Output of a DFT surrogate for known or invented materials (not first-principles results):

| formula | space group | case | method | remark | transition level above valence band (+1/0) [eV] |
|---|---|---|---|---|---|
| CaSiO3 | P-1 | C on O's site | ML-r2SCAN with HSE06 band edges | further charges may be stable | 2.81 |